ML estimates for possibly hypothetical materials.

Compound, Symmetry, System, Functional, Frequency below which heat is carried (90%) [cm-1]
B2TeS2, Cc, temp. 300 K, ML-r2SCAN+rVV10, 148
BaZr(FeO3)2, R-3c, temp. 300 K, ML-DFT-r2SCAN, 250